Values estimated by a neural network for possibly hypothetical materials:

Formula; Symmetry; Method; G [GPa]
Sc5TeS4; No. 166; ML-r2SCAN+rVV10; 55
La2Se3O9; No. 176; ML-r2SCAN+rVV10; 18
AgZr4KF16; No. 1; ML-r²SCAN; 30
In5CdY8Sr16; No. 71; ML-r²SCAN; 16